Machine-learning estimates, not calculations

We ran estimated DFT-HSE06 on zirconium on the hafnium site neighboring interstitial hafnium in monoclinic HfO$_2$ (P2$_1$/c, No. 14) and found that its binding energy of the complex (isolated defects minus complex) for Zr$_{Hf}^{0}$ + Hf$_{i}^{2-}$ → (Zr$_{Hf}$-Hf$_{i}$)$^{2-}$ is 0.65 eV.